Calculated results with some random noise added

approximate HSE06 predicts that a Cu interstitial in α-Al2O3 has a +3/+2 charge-state transition energy above the VBM of 0.57 eV.

approximate HSE06 gives the La_Hf-Zr_Hf complex in monoclinic HfO2 (P21/c) a (0/-1) level measured from the valence band maximum of 0.45 eV.